Estimates, from a fitted model

For each compound: ML-estimated atomic volume [Å³]; ML-estimated indentation hardness [GPa]; ML-estimated formation enthalpy [eV per atom]; ML-estimated Debye temperature Θ_D [K]
Tb3Tl4Cr3Se3O24 | 14.27 5.0 -1.8 299
Tm4Si2Se3O7 | 14.83 7.1 -3.1 350
Ba9V3Mo2Rh3I22 | 36.9 1.26 -1.4 125
KC4N3O2F4 | 13.29 1.58 -1.0 223
Li12InAs2P3 | 16.29 3.81 -0.76 452
AuCeGa2 | 20.7 3.72 -0.68 234
NaBi2S2 | 26.8 0.83 -0.59 167
NiFe2S4 | 15.65 3.41 -0.53 370
CuIn | 17.74 2.90 -0.07 253
ScHRu2 | 12.26 5.9 -0.39 400
Rb3P5O14 | 15.56 2.82 -2.5 330
V2S5 (P2_1, No. 4) | 18.52 3.21 -0.8 314
RbNb6I11 (P6_322, No. 182) | 34.1 1.62 -0.72 129
K2V10P2O23 | 11.72 9.4 -2.6 506
ZrTiN | 14.20 11.1 -1.4 498
TaB0.97Ge0.03 | 11.28 30.4 -0.8 575
Ba2Cu(AsO4)2 | 16.63 4.61 -2.2 298
PrTeP (Pnma, No. 62) | 26.1 3.55 -1.4 262
NaV2KO4F4 | 14.06 2.63 -2.7 333
Rb2ZnGeO4 | 16.82 3.39 -2.0 302
Na2PdN3.4P0.6O8 | 13.23 1.34 -0.8 269
Nd2Zn5Ga (Cmcm, No. 63) | 19.79 4.16 -0.48 300
Hf2K2In | 34.2 1.59 -0.06 154
KNaF3 | 15.39 1.03 -2.5 289